Estimates for ideal, clean interfaces

## rhombohedral RbNdO2 (10-14) covered by TiSi2 (010) (Cmcm)
surrogate r2SCAN+rVV10 results
remark: this method failed a lab check: work of separation
interface separation energy: 1.08 J m-2

## orthorhombic BaPd (010) covered by cubic YZn (110)
surrogate r2SCAN+rVV10 results
interface separation energy: 1.25 J m-2

## P6/mmm SrAg5(11-21) on R-3c Al2O3(0001)
surrogate r2SCAN+rVV10 results
remark: this method failed a lab check: work of separation
interface separation energy: 1.55 J m-2

## cubic GaSb (100) covered by orthorhombic TiGe2 (010)
surrogate r2SCAN+rVV10 results
remark: this method failed a lab check: work of separation
interface separation energy: 1.28 J m-2

## cubic KBr (100) covered by tetragonal PaAs2 (001)
surrogate r2SCAN+rVV10 results
remark: this method failed a lab check: work of separation
interface separation energy: 0.3 J m-2

## orthorhombic NaMgF3 (001) covered by cubic ThN (100)
surrogate r2SCAN+rVV10 results
remark: this method failed a lab check: work of separation
interface separation energy: 0.84 J m-2

## cubic RbBr (110) covered by monoclinic As2S3 (010)
surrogate r2SCAN+rVV10 results
interface separation energy: 0.23 J m-2

## orthorhombic CaSnO3 (001) covered by orthorhombic RuP2 (010)
surrogate r2SCAN+rVV10 results
interface separation energy: 1.53 J m-2

## Fd-3m NdPt2(100) on P4/nmm LaCuOSe(102)
surrogate r2SCAN+rVV10 results
remark: this method failed a lab check: work of separation
interface separation energy: 1.67 J m-2

## hexagonal MoSe2 (0001) covered by rhombohedral Bi4Se3 (0001)
surrogate r2SCAN+rVV10 results
remark: this method failed a lab check: work of separation
interface separation energy: 0.33 J m-2

## cubic BaSnO3 (110) covered by tetragonal HgCdTe2 (100) [zincblende (110)]
surrogate r2SCAN+rVV10 results
interface separation energy: 0.63 J m-2

## cubic Mo (111) covered by tetragonal V3S (110)
surrogate r2SCAN+rVV10 results
interface separation energy: 3.96 J m-2